# Surrogate-model predictions for real and hypothetical materials (not calculations)

CaZr0.75Ti0.25O3/LaGa0.5Sc0.5O3 on KTaO3(001) | an ML model of a dielectric-dependent hybrid + SOC (remark: this method failed a lab check) | barrier height for electrons going from CaZr0.75Ti0.25O3 to LaGa0.5Sc0.5O3 1.84 eV
YLuO3/CaHfO3 heterojunction, coherently strained to (001)-oriented NdGaO3 | an ML model of a dielectric-dependent hybrid + SOC (remark: this method failed a lab check) | barrier height for electrons going from YLuO3 to CaHfO3 -0.61 eV
KTa0.25Nb0.75O3/Y0.5Bi0.5ScO3 on CaZr0.75Ti0.25O3(001) | an ML model of a dielectric-dependent hybrid + SOC (remark: this method failed a lab check) | barrier height for electrons going from KTa0.25Nb0.75O3 to Y0.5Bi0.5ScO3 1.99 eV
KTa0.5Sb0.5O3/Ba0.5Pb0.5TiO3 heterojunction, coherently strained to (001)-oriented La0.5Y0.5ScO3 | an ML model of a dielectric-dependent hybrid + SOC (remark: this method failed a lab check) | barrier height for electrons going from KTa0.5Sb0.5O3 to Ba0.5Pb0.5TiO3 -1.05 eV
KTa0.5Nb0.5O3/K0.5Na0.5NbO3 heterojunction, coherently strained to (001)-oriented PrScO3 | an ML model of a dielectric-dependent hybrid + SOC (remark: this method failed a lab check) | barrier height for electrons going from KTa0.5Nb0.5O3 to K0.5Na0.5NbO3 -0.22 eV
β-(Al0.75In0.25)2O3/β-(Al0.75Ga0.25)2O3 heterojunction, coherently strained to (001)-oriented β-Ga2O3 | an ML model of a dielectric-dependent hybrid + SOC (remark: this method failed a lab check) | barrier height for electrons going from β-Al1.5In0.5O3 to β-Al1.5Ga0.5O3 0.44 eV
CaSnO3/KTa0.75Nb0.25O3 heterojunction, coherently strained to (001)-oriented NdGaO3 | an ML model of a dielectric-dependent hybrid + SOC (remark: this method failed a lab check) | barrier height for electrons going from CaSnO3 to KTa0.75Nb0.25O3 -1.19 eV
Na0.5Ag0.5TaO3/BaSnO3 heterojunction, coherently strained to (001)-oriented AgTa0.75Nb0.25O3 | an ML model of a dielectric-dependent hybrid + SOC (remark: this method failed a lab check) | barrier height for electrons going from Na0.5Ag0.5TaO3 to BaSnO3 -0.79 eV